Rough figures, taken from calculations and perturbed at random

Within approximate HSE06, a Ge atom occupying an Al lattice site paired with an Y atom occupying an Al lattice site (Ge(Al)–Y(Al)) in AlN (remark: the host may rearrange around Ge_Al–Y_Al(-2); some electrons of Ge_Al–Y_Al(-2) may be the host's own; a lower state of Ge_Al–Y_Al(-2) may be missing) is found to have a complex binding energy (positive if bound) for Ge(Al)⁻ + Y(Al)⁰ + e⁻ ⇌ (Ge(Al)–Y(Al))²⁻ of 0.29 eV.

Al on Ga's site next to F on N's site in wurtzite GaN (P63mc) was studied in approximate HSE06, where its complex binding energy (positive if bound) for EF at midgap equals -0.48 eV.

Al on Zr's site next to La on Zr's site in monoclinic ZrO2 (P21/c) was studied in approximate HSE06, where its complex binding energy (positive if bound) for Al(Zr)⁻ + La(Zr)⁻ ⇌ (Al(Zr)–La(Zr))²⁻ equals -0.11 eV.

A C atom occupying an O lattice site paired with a F atom occupying an O lattice site (C(O)–F(O)) in polar orthorhombic HfO₂ (Pca2₁) was studied in approximate HSE06, where its complex binding energy (positive if bound) for C(O)²⁻ + F(O)⁺ ⇌ (C(O)–F(O))⁻ equals 0.07 eV.

Within approximate HSE06, a Li atom occupying a Ga lattice site paired with a Zr atom occupying a Ga lattice site (Li(Ga)–Zr(Ga)) in β-Ga₂O₃ is found to have a complex binding energy (positive if bound) for Li(Ga)⁰ + Zr(Ga)⁺ ⇌ (Li(Ga)–Zr(Ga))⁺ of 0.34 eV.

A Hf atom occupying an Y lattice site paired with a Si atom occupying an Y lattice site (Hf(Y)–Si(Y)) in bixbyite Y₂O₃ was studied in approximate HSE06, where its complex binding energy (positive if bound) for Hf(Y)⁺ + Si(Y)²⁺ ⇌ (Hf(Y)–Si(Y))³⁺ equals -0.11 eV.

Within approximate HSE06, a B atom occupying a Si lattice site paired with a N monovacancy (B(Si)–V(N)) in beta-Si₃N₄ (remark: B_Si–v_N(-2) has rearranged away from the named sites) is found to have a complex binding energy (positive if bound) for B(Si)⁻ + V(N)⁻ ⇌ (B(Si)–V(N))²⁻ of -1 eV.

A Mg atom occupying an Al lattice site paired with a N atom occupying an O lattice site (Mg(Al)–N(O)) in alpha-Al₂O₃ (R3̄c) was studied in approximate HSE06 (remark: Mg_Al–N_O(-2) is lower with its parts further apart), where its complex binding energy (positive if bound) for Mg(Al)⁻ + N(O)⁻ ⇌ (Mg(Al)–N(O))²⁻ equals -1.08 eV.

Within approximate HSE06, Au on Si's site next to interstitial Si in diamond cubic Si (Fd-3m) (remark: Au_Si–Si_i(+1) has rearranged away from the named sites) is found to have a complex binding energy (positive if bound) for Au(Si)⁻ + Siᵢ²⁺ ⇌ (Au(Si)–Siᵢ)⁺ of 3.7 eV.

A Be atom occupying an In lattice site paired with an O atom occupying a P lattice site (Be(In)–O(P)) in InP was studied in approximate HSE06, where its complex binding energy (positive if bound) for Be(In)⁻ + O(P)⁺ + 2 h⁺ ⇌ (Be(In)–O(P))²⁺ equals 1.35 eV.

Within approximate HSE06, a B atom occupying a C lattice site paired with a C monovacancy (B(C)–V(C)) in β-SiC is found to have a complex binding energy (positive if bound) for neutral pair from neutral constituents of 2.44 eV.

A substitutional B impurity paired with a substitutional N impurity (B(C)–N(C)) in cubic C (Fd3̄m) was studied in approximate HSE06, where its complex binding energy (positive if bound) for B(C)⁻ + N(C)⁰ ⇌ (B(C)–N(C))⁻ equals 0.5 eV.